Surrogate-model predictions for known or invented materials (not first-principles results)

[ML-r2SCAN+rVV10] Ti2CCl2/BiOCl monolayer junction: work of adhesion W_adh for rigid separation = 0.2 J/m^2